Estimated by a model fitted to DFT

At the estimated r²SCAN+rVV10 level, rhombohedral PdCoO₂(0001) deposited on D03 Fe₃Si(111) shows a work of interfacial separation of 4.69 J/m2.
According to estimated r²SCAN+rVV10, cubic Cu₃Au(100) deposited on pyrite-type PtAs₂(100) (remark: this method failed a lab check: work of separation) has a work of interfacial separation of 2.49 J/m2.
According to estimated r²SCAN+rVV10, Be(0001) on top of Ta-ended Ta₂N(101̄1) (ε-Fe2N type) (remark: this method has passed no lab check, and failed one on pairs that react) has a work of separation (WoS) of 3.95 J/m2.
According to estimated r²SCAN+rVV10, WC-type ZrTe(101̄1) deposited on rhombohedral RbTmO₂(101̄4) (remark: this method failed a lab check: work of separation) has a work of interfacial separation of 1.38 J/m2.
At the estimated r²SCAN+rVV10 level, Ba(110) on top of CaTiO₃(100) (orthorhombic perovskite type) (remark: this method failed a lab check: a work of adhesion's change between two substrates) shows a work of separation (WoS) of 1.03 J/m2.
According to estimated r²SCAN+rVV10, delafossite PtCoO₂(0001) deposited on hexagonal TaSi₂(101̄0) has a work of interfacial separation of 5.66 J/m2.
At the estimated r²SCAN+rVV10 level, δ-Ni₂Si(001) deposited on trigonal PtSe₂(0001) shows a work of interfacial separation of 1.28 J/m2.
According to estimated r²SCAN+rVV10, tetragonal TaO₂(100) deposited on tetragonal W₅Si₃(100) has a work of interfacial separation of 1.56 J/m2.
At the estimated r²SCAN+rVV10 level, tetragonal CuAl₂(101) deposited on tetragonal Hf₅Te₄(110) shows a work of interfacial separation of 1.25 J/m2.
According to estimated r²SCAN+rVV10, P4/nmm TaMoN(001) on P3121 IrGe4(10-10) has a work of interfacial separation of 1.45 J/m2.
At the estimated r²SCAN+rVV10 level, TiSi₂(010) (Cmcm) deposited on fcc Pd(110) shows a work of interfacial separation of 4.42 J/m2.
At the estimated r²SCAN+rVV10 level, TaN(101̄0) (P6̄2m) deposited on tetragonal ScPO₄(100) (remark: this method failed a lab check: work of separation) shows a work of interfacial separation of 1.35 J/m2.
According to estimated r²SCAN+rVV10, cubic V₃Ge(111) deposited on trigonal ZrTe₂(0001) has a work of interfacial separation of 2.23 J/m2.
According to estimated r²SCAN+rVV10, Y(0001) on ThO2(110) (fluorite structure) (remark: this method failed a lab check: a work of adhesion's change between two substrates) has a work of separation (WoS) of 1.61 J/m2.
According to estimated r²SCAN+rVV10, Au(001) on top of BaWO₄(101) (scheelite type) (remark: this method failed a lab check: a work of adhesion's change between two substrates) has a work of separation (WoS) of 0.5 J/m2.
At the estimated r²SCAN+rVV10 level, rock-salt ThSe(100) deposited on tetragonal LaOCl(001) (remark: this method failed a lab check: work of separation) shows a work of interfacial separation of 0.93 J/m2.